A fitted model's guesses for materials that may not exist.

Calculations on hexagonal Pt2Ge(10-10)/tetragonal barium titanate (110) with ML-r2SCAN+rVV10 with HSE06 band edges (remark: this method failed a lab check) yield a φBn of 0.21 eV.

With ML-r²SCAN, we obtain for orthorhombic Y3Ir4Sn4 (Immm) a plasma frequency ωp of 3.15 eV.